# Approximate values from a learned model for materials that may not exist

With ML-r2SCAN+rVV10, we obtain for a-Se90P7S3 (remark: a learned potential made the glass) a density of 4.01 g/cm³.

Calculations on a-BaO–HfO2–Ta2O5 (48.1 mol% BaO, 42.6 mol% HfO2, 9.3 mol% Ta2O5) with ML-r2SCAN+rVV10 (remark: a learned potential made the glass) yield a density of 7.04 g/cm³.

With ML-r2SCAN+rVV10, we obtain for a-Sc2O3–Lu2O3–ZrO2–Al2O3 (36.4 mol% Sc2O3, 26.3 mol% Lu2O3, 30.5 mol% ZrO2, 6.8 mol% Al2O3) (remark: a learned potential made the glass) a density of 5.94 g/cm³.

With ML-r2SCAN+rVV10, we obtain for a-Hf0.31Zr0.31Al0.25Si0.13ON0.59 (remark: a learned potential made the glass) a density of 6.23 g/cm³.

With ML-r2SCAN+rVV10, we obtain for a-La2O3–ZrO2–Sc2O3 (59.2 mol% La2O3, 33.3 mol% ZrO2, 7.5 mol% Sc2O3) (remark: a learned potential made the glass) a density of 5.94 g/cm³.

With ML-r2SCAN+rVV10, we obtain for a-SiO2-Al2O3-WO3 (molar ratio 84.8:8.7:6.5) (remark: a learned potential made the glass) a density of 2.56 g/cm³.

Calculations on a-In2O3–ZnO–HfO2–SnO2 (30.7 mol% In2O3, 27.5 mol% ZnO, 24.8 mol% HfO2, 17 mol% SnO2) with ML-r2SCAN+rVV10 (remark: a learned potential made the glass) yield a density of 7.20 g/cm³.

With ML-r2SCAN+rVV10, we obtain for a-Zr0.65Si0.27La0.08O1.4N0.37 (remark: a learned potential made the glass) a density of 4.90 g/cm³.

Calculations on amorphous Ti92Co8 oxide with ML-r2SCAN+rVV10 (remark: a learned potential made the glass) yield a density of 4.01 g/cm³.

Calculations on amorphous Si52Mg39Hf9 oxide with ML-r2SCAN+rVV10 (remark: a learned potential made the glass) yield a density of 3.39 g/cm³.

With ML-r2SCAN+rVV10, we obtain for a-Al2O3–Sc2O3–HfO2 (55.8 mol% Al2O3, 21.2 mol% Sc2O3, 23 mol% HfO2) (remark: a learned potential made the glass) a density of 4.36 g/cm³.

Calculations on a-TeO2–Bi2O3–HfO2–SiO2 (69.8 mol% TeO2, 16.3 mol% Bi2O3, 8.1 mol% HfO2, 5.8 mol% SiO2) with ML-r2SCAN+rVV10 (remark: a learned potential made the glass) yield a density of 6.48 g/cm³.

Calculations on amorphous Ni94Nb6 oxide with ML-r2SCAN+rVV10 (remark: a learned potential made the glass) yield a density of 5.74 g/cm³.

With ML-r2SCAN+rVV10, we obtain for a-Se59Te24Ge17 (remark: a learned potential made the glass) a density of 4.62 g/cm³.

With ML-r2SCAN+rVV10, we obtain for amorphous Ta56Ti36Bi8 oxide (remark: a learned potential made the glass) a density of 6.66 g/cm³.

Calculations on amorphous Ti66Y34 oxide with ML-r2SCAN+rVV10 (remark: a learned potential made the glass) yield a density of 4.44 g/cm³.

With ML-r2SCAN+rVV10, we obtain for a-TiO2-SnO2 (molar ratio 76:24) (remark: a learned potential made the glass) a density of 4.62 g/cm³.

Calculations on a-Bi2O3–PbO–BaO (26.6 mol% Bi2O3, 43 mol% PbO, 30.4 mol% BaO) with ML-r2SCAN+rVV10 (remark: a learned potential made the glass) yield a density of 7.36 g/cm³.

Calculations on a-ZrO2–TiO2–La2O3–Al2O3 (52.1 mol% ZrO2, 26.7 mol% TiO2, 12.1 mol% La2O3, 9.1 mol% Al2O3) with ML-r2SCAN+rVV10 (remark: a learned potential made the glass) yield a density of 5.08 g/cm³.

With ML-DFT-r2SCAN, we obtain for amorphous Ni65P13Fe15Co7 (remark: a learned potential made the glass) a density of 8.25 g/cm³.

Calculations on Mo70Ti16Ta14 amorphous alloy with ML-DFT-r2SCAN (remark: a learned potential made the glass) yield a density of 10.06 g/cm³.

Calculations on a-SiO2–ZrO2–Al2O3–Na2O (69.7 mol% SiO2, 18 mol% ZrO2, 7.9 mol% Al2O3, 4.5 mol% Na2O) with ML-r2SCAN+rVV10 (remark: a learned potential made the glass) yield a density of 2.79 g/cm³.

Calculations on a-SiO2–ZnO–ZrO2–CaO (72 mol% SiO2, 10 mol% ZnO, 9 mol% ZrO2, 9 mol% CaO) with ML-r2SCAN+rVV10 (remark: a learned potential made the glass) yield a density of 2.79 g/cm³.

With ML-r2SCAN+rVV10, we obtain for a-Te51Se38In11 (remark: a learned potential made the glass) a density of 5.43 g/cm³.